melt-quenched amorphous 70.5HfO2-17.9ZrO2-5.3La2O3-6.3SiO2 (mol%) was studied in ML-r2SCAN (remark: a learned potential made the glass), where its εs equals 19.5.